ML-r²SCAN gives zinc tin nitride (No. 12) (at 300 K) a k_L (no isotope scattering) of 9.1 W/(m K).